Learned estimates of DFT results for materials that may not exist.

an ML model of the study of adsorption in HSE06 (starting from r2SCAN's structures) predicts that the (100) face of cubic Hf₃TiN₄ (hafnium titanium nitride) (space group Pm3̄m, cubic) has a hydrogen adsorption energy calculated with the HSE06 hybrid functional of -0.5 eV.